Surrogate-model predictions

ML-r2SCAN+rVV10 run on Pnma Pt2Ge3(001) on I41md NbP(001) finished: W_sep = 3.56 J m⁻²
ML-r2SCAN+rVV10 run on TaGe₂(0001) on Tm₂O₂S(0001) (remark: this method failed a lab check: work of separation) finished: W_sep = 1.61 J m⁻²
ML-r2SCAN+rVV10 run on TiSi₂(001) [Fddd] on LaCd(111) finished: W_sep = 2.18 J m⁻²
ML-r2SCAN+rVV10 run on CuGaS₂(101) on AlAs(110) finished: W_sep = 1 J m⁻²
ML-r2SCAN+rVV10 run on Au(111) on KLuS₂(0001) (remark: this method failed a lab check: work of separation) finished: W_sep = 0.46 J m⁻²
ML-r2SCAN+rVV10 run on P4/mmm MnPd(101) on Fd-3m LuIr2(100) finished: W_sep = 3.8 J m⁻²
ML-r2SCAN+rVV10 run on FeAl₃Si₂(110) on YCo₅(112̄1) finished: W_sep = 4.14 J m⁻²
ML-r2SCAN+rVV10 run on HfTe₂(0001) on Pt(111) finished: W_sep = 1.23 J m⁻²
ML-r2SCAN+rVV10 run on NbIr₃(110) on Sr₃Sn₂O₇(100) (remark: this method failed a lab check: work of separation) finished: W_sep = 1.41 J m⁻²
ML-r2SCAN+rVV10 run on Pm-3m PrCd(110) on P42/mnm Ti2N(111) finished: W_sep = 2.58 J m⁻²
ML-r2SCAN+rVV10 run on Hf(0001) on PtTe(0001) finished: W_sep = 2.32 J m⁻²
ML-r2SCAN+rVV10 run on Pt(001)/Ru-terminated caesium chloride-type RuSi(111) stack (remark: this method has passed no lab check, and failed one on pairs that react) finished: W_sep = 4 J m⁻²
ML-r2SCAN+rVV10 run on monoclinic MoO₂(010) on AgBr(110) (remark: this method failed a lab check: work of separation) finished: W_sep = 0.5 J m⁻²
ML-r2SCAN+rVV10 run on LuPd(111) on Cr(100) finished: W_sep = 2.69 J m⁻²
ML-r2SCAN+rVV10 run on Ni₃Se₂(101̄1) on ThS₂(001) (remark: this method failed a lab check: work of separation) finished: W_sep = 0.82 J m⁻²
ML-r2SCAN+rVV10 run on Cs₂TeCl₆(110) on As₂Te₃(001) finished: W_sep = 0.22 J m⁻²
ML-r2SCAN+rVV10 run on Pt(110) on hexagonal CuAlO₂(101̄0) (remark: this method failed a lab check: work of separation) finished: W_sep = 1.38 J m⁻²
ML-r2SCAN+rVV10 run on MgAu(110) on wurtzite CuI(112̄0) (remark: this method failed a lab check: work of separation) finished: W_sep = 0.69 J m⁻²
ML-r2SCAN+rVV10 run on Pm-3m TmAu(111) on P63/mmc Li3As(10-10) (remark: this method failed a lab check: work of separation) finished: W_sep = 1.34 J m⁻²
ML-r2SCAN+rVV10 run on Ba(110)/C40-type TaSi₂(112̄1) stack (remark: this method has passed no lab check, and failed one on pairs that react) finished: W_sep = 1.85 J m⁻²
ML-r2SCAN+rVV10 run on FeAl₆(001) on YGa₂(112̄0) finished: W_sep = 2.39 J m⁻²
ML-r2SCAN+rVV10 run on cubic ZrO₂(111) on Bi₂Te₂Se(0001) finished: W_sep = 0.33 J m⁻²
ML-r2SCAN+rVV10 run on SrSn(010) on monoclinic MoO₂(100) finished: W_sep = 1.35 J m⁻²
ML-r2SCAN+rVV10 run on Cc Cu2SiS3(010) on R-3m CdCN2(01-12) finished: W_sep = 1.16 J m⁻²
ML-r2SCAN+rVV10 run on Cr₃Si(100) on InP(110) (remark: this method failed a lab check: work of separation) finished: W_sep = 2.46 J m⁻²
ML-r2SCAN+rVV10 run on Nb₃Ge(111) on Nb(111) finished: W_sep = 4.09 J m⁻²
ML-r2SCAN+rVV10 run on Rh(001)/rock salt-type NaF(001) stack (remark: this method failed a lab check: a work of adhesion's change between two substrates) finished: W_sep = 0.47 J m⁻²
ML-r2SCAN+rVV10 run on RuAl(100) on ZrMo₂(100) finished: W_sep = 5.57 J m⁻²
ML-r2SCAN+rVV10 run on Ca(111) on BN(110) (zinc blende structure) (remark: this method failed its lab check) finished: W_sep = 1.49 J m⁻²
ML-r2SCAN+rVV10 run on cubic ZnS(110) on Cs₂O(101̄4) finished: W_sep = 0.38 J m⁻²
ML-r2SCAN+rVV10 run on WC(101̄0) on Co₂MnSi(110) finished: W_sep = 4.35 J m⁻²
ML-r2SCAN+rVV10 run on ScSb(100) on CoGe₂(111) finished: W_sep = 1.24 J m⁻²